Machine-learning estimates for real and hypothetical materials

CaZnNiTi3O9 in P3
functional: ML-r2SCAN+U and HSE06
high-frequency dielectric constant: 4.64

rhombohedral Rb2AlF5 in R3
functional: ML-DFT (r2SCAN)
high-frequency dielectric constant: 1.95

monoclinic NaCdSiO3(OH) in P2_1
functional: ML-hybrid DFT (HSE06)
high-frequency dielectric constant: 2.76

Li4Ba3Sb4 in R3m
functional: ML-DFT (r2SCAN)
r2SCAN electronic dielectric constant: 9.8

rhombohedral Ba3Mo2O9 in R-3m
functional: ML-r2SCAN+U
high-frequency dielectric constant: 4.33

CdAlAsSe in Pmn21
functional: ML-DFT (r2SCAN)
high-frequency dielectric constant: 7.34

tetragonal Ba4ScCdPd3F22 in I-42m
functional: ML-r2SCAN and HSE06
high-frequency dielectric constant: 2.69

rhombohedral Ni2O(OLi)2 in R-3m
functional: ML-DFT (r2SCAN)
r2SCAN electronic dielectric constant: 4.44

monoclinic CsInTe2 in C2/c
functional: ML-DFT (r2SCAN)
r2SCAN electronic dielectric constant: 5.24

trigonal Al2O2(O2) in P3_121
functional: ML-DFT (r2SCAN)
r2SCAN electronic dielectric constant: 2.42

hexagonal Al2TiO5 in P6_3/mcm
functional: ML-DFT (r2SCAN)
high-frequency dielectric constant: 3.90

rhombohedral CaSb2S4 in R3m
functional: ML-DFT (r2SCAN)
r2SCAN electronic dielectric constant: 10.4

monoclinic Pb2NiNpO8 in Pm
functional: ML-HSE06, on the structure from r2SCAN+U
high-frequency dielectric constant: 5.51

orthorhombic SrPbGeO4 in P2_12_12_1
functional: ML-DFT (r2SCAN)
r2SCAN electronic dielectric constant: 3.96

tetragonal VBr in P4_2/ncm
functional: ML-hybrid DFT (HSE06)
high-frequency dielectric constant: 6.21

orthorhombic RuSeF2 in Immm
functional: ML-hybrid DFT (HSE06)
high-frequency dielectric constant: 9.2

tetragonal Mg3MoN4 in I-42m
functional: ML-DFT (r2SCAN)
high-frequency dielectric constant: 5.07

monoclinic Ba2AgTa3O10 in P2_1
functional: ML-DFT (r2SCAN)
r2SCAN electronic dielectric constant: 4.63

rhombohedral CdGaPS in R3m
functional: ML-DFT (r2SCAN)
r2SCAN electronic dielectric constant: 7.45

orthorhombic SrCa2W9S20O10 in P2_12_12_1
functional: ML-r2SCANh
high-frequency dielectric constant: 4.83

BeNiP2O7 in Cc
functional: ML-r2SCAN+U and HSE06
high-frequency dielectric constant: 2.76

monoclinic La2Ti5O13 in C2
functional: ML-hybrid DFT (HSE06)
high-frequency dielectric constant: 4.88

Ge4TeS3 in Pm
functional: ML-r2SCAN and r2SCAN+rVV10
high-frequency dielectric constant: 16.2

BaRuIF5 in P21
functional: ML-hybrid DFT (HSE06)
high-frequency dielectric constant: 3.09

rhombohedral NaScSe2 in R-3m
functional: ML-hybrid DFT (HSE06)
high-frequency dielectric constant: 5.92

tetragonal HfMg7SbAsN4 in P4/nmm
functional: ML-hybrid DFT (HSE06)
high-frequency dielectric constant: 8.3

monoclinic BaDyAgTe3 in C2/c
functional: ML-r2SCAN and r2SCAN+rVV10
high-frequency dielectric constant: 7.96

BaGa2I8 in C2/m
functional: ML-r2SCAN and r2SCAN+rVV10
high-frequency dielectric constant: 3.94

trigonal InGdBr3 in P-31m
functional: ML-DFT (r2SCAN)
r2SCAN electronic dielectric constant: 4.26

C18H8B2N4S4 in P-1
functional: ML-hybrid DFT (HSE06)
high-frequency dielectric constant: 4.12

monoclinic TaAlO4 in C2/c
functional: ML-r2SCANh
high-frequency dielectric constant: 3.95

cubic Sr2HfSnO6 in Fm-3m
functional: ML-hybrid DFT (HSE06)
high-frequency dielectric constant: 3.74